Estimates from a network trained on simulations (not simulated directly)

Calculations on vanadium(V) oxide (V2O5) (P212121, #19) with ML-DFT (r2SCAN) yield a valence-band hole effective mass of 5 m0.

With ML-DFT (r2SCAN), we obtain for Ba13Ta16O48 (P-6m2, #187) an estimated energy gap of 0.0 eV.

With ML-r2SCAN+U and HSE06, we obtain for RhCeO3 (C2/c, #15) a static εr of 23.

With ML-DFT (r2SCAN), we obtain for Ca2MgGa3In4 (P4/m, #83) a modulus of elasticity in shear of 21 GPa.

Calculations on cubic CdS (110) deposited on hexagonal WS2 (0001) with ML-r2SCAN+rVV10 (remark: this method failed a lab check) yield a work of separation of 0.2 J/m^2.

With ML-r2SCAN+rVV10, we obtain for NaTeO3 (P-1, #2) a lattice contribution to the thermal conductivity at 300 K (directional average, single isotope per element, r2SCAN + BTE) of 2.0 W/m·K.

Calculations on a neutral missing Fe atom in Li4Fe5CuCd4In8Ga2S24 (P-4, #81) (in the iron-rich limit) with ML-DFT (r2SCAN) yield an E_form of 0.6 eV.

Calculations on HfTa2Bi (P42/mmc, #131) with ML-DFT (r2SCAN) yield an estimated energy gap of 0.0 eV.

Calculations on CsAlGa3Te2Se4 (I213) (at 300 K) with ML-DFT (r2SCAN) yield a kL (no isotope scattering) of 0.5 W/m·K.

Calculations on BaCa2Zn4Ga6F2 (C2/m, #12) with ML-DFT (PBEsol) yield an estimated energy gap of 0.0 eV.

Calculations on Er3Cu4Sn4 (Immm, #71) with ML-DFT (r2SCAN) yield a K0 of 93 GPa.

Calculations on the IrGa/AlGaN2 (10-10) contact with ML-DFT (r2SCAN) yield an interfacial energy γ of 1.5 J/m^2.

With ML-r2SCAN with HSE06's shift, we obtain for melt-quenched amorphous Si–B–Al–O–N (24.9 at.% Si, 8.5 at.% B, 3.7 at.% Al, 52.2 at.% O and 10.7 at.% N) (remark: a learned potential made the glass; this method failed a lab check) an estimated Eg (Tauc) of 6.0 eV.

Calculations on Sc2GeTe4 (P21/m, #11) with ML-r2SCAN+rVV10 yield a formation energy from the elements of -1.0 eV per atom.

With ML-r2SCAN+rVV10, we obtain for a (1 0 0) slab of ZrRhIr2 (P4/mmm, #123) an electron work function of 4.5 eV.

Calculations on a (1 0 0) slab of SrPdP (P213, #198) with ML-RPBE yield a DFT (RPBE) adsorption energy for O* of -0.6 eV.